Surrogate-model predictions for known or invented materials (not first-principles results).

| Crystal | Space group | System | Theory | Remark | Result |
|---|---|---|---|---|---|
| amorphous Al62Hf14P12Mg12 oxide | - | - | ML-r²SCAN | a learned potential made the glass | zero-frequency dielectric constant 9.1 |
| tetragonal HgZnEu₄Li₂ | P4/nmm, tetragonal | Vac_Hg⁰ center, under mercury-rich conditions | ML-r²SCAN | - | energy of formation 1.44 eV |
| rhombohedral Au₄MgY₃ | R3̄m, rhombohedral | - | ML-r²SCAN | - | enthalpy of formation -0.85 eV atom⁻¹ |
| a-Ti₀.₇B₀.₃O₁.₅₉N₀.₁₈/4H-SiC gate stack | - | - | ML-r2SCAN with hybrid band edges | a learned potential made the glass; this method failed a lab check | electron injection barrier -0.24 eV |
| monoclinic AgK₇Si₄O₁₂ | Pm, monoclinic | (101) slab, from the bulk band edges | ML-HSE06 | - | ionization potential 4.94 eV |
| junction between In₀.₇₅Ga₀.₂₅As₀.₅₆₂₅P₀.₄₃₇₅ and AlSb (substrate: In₀.₆₂₅Al₀.₃₇₅As(001)) | - | - | ML-HSE06 + spin-orbit coupling | this method failed a lab check | valence band offset of In₀.₇₅Ga₀.₂₅As₀.₅₆₂₅P₀.₄₃₇₅ with respect to AlSb -0.55 eV |
| monoclinic AlBiY₂O₆ | P2₁/c, monoclinic | - | ML-r²SCAN | without LO-TO splitting | maximum zone-center phonon frequency (no LO-TO splitting) 646 cm-1 |
| rhombohedral NbLaCa₂O₆ | R3, rhombohedral | Cr_Nb center | ML-r2SCAN with HSE06 band edges | further charges may be stable | E(0/−1) - E_VBM 2.12 eV |
| orthorhombic Al₄ZrSc₃ | Pmma, orthorhombic | (210) slab | ML-r²SCAN | - | surface energy σ 1.53 J/m^2 |
| orthorhombic Pt₂Ni₄V₃ | Immm, orthorhombic | (110) slab | ML-r²SCAN | - | surface energy σ 2.31 J/m^2 |
| monoclinic PO₂ | P2₁/c, monoclinic | (111̄) slab | ML-r²SCAN | - | ionization potential 7.59 eV |
| KNbBi6TeWO18 | Ima2 | - | ML-r2SCAN+rVV10 | - | r2SCAN-BTE orientationally averaged lattice thermal conductivity at 300 K in the isotopically pure limit 1.25 W/(m K) |